Estimated by a model fitted to DFT

{"compound": "HoTe(100) grown on Ag(111)", "method": "ML-predicted r2SCAN+rVV10", "work of separation [J m⁻²]": 1.34}
{"compound": "SrRuO₃(010) grown on CuBr(110)", "method": "ML-predicted r2SCAN+rVV10", "remark": "this method failed a lab check: work of separation", "work of separation [J m⁻²]": 0.87}
{"compound": "Na₃As(0001) grown on InAs(100)", "method": "ML-predicted r2SCAN+rVV10", "work of separation [J m⁻²]": 1}
{"compound": "SrMnO₃(100) grown on cubic C(100)", "method": "ML-predicted r2SCAN+rVV10", "work of separation [J m⁻²]": 4.62}